Machine-learning estimates.

C8H6BrN (Cm) / ML-r²SCAN+rVV10 / estimated smallest direct gap 3.31 eV
ThTl2Br4Cl2 (C2/m) / ML-r²SCAN+rVV10 / estimated smallest direct gap 4.02 eV
TiCuRb2O4 (P-1) / ML-r²SCAN+U / estimated smallest direct gap 2.18 eV
C14H24Cd2F4O4Se4 (P-1) / ML-HSE06 / estimated smallest direct gap 4.84 eV
GePd5S8 (C2/m) / ML-HSE06 / estimated smallest direct gap 0.97 eV
C19H15FS2 (P-1) / ML-HSE06 / estimated smallest direct gap 2.97 eV
AlNbO4 (aluminium niobate) (I-4m2) / ML-HSE06 / estimated smallest direct gap 4.31 eV
Ga2SiN3 (Pmc21) / ML-r2SCAN / estimated smallest direct gap 2.57 eV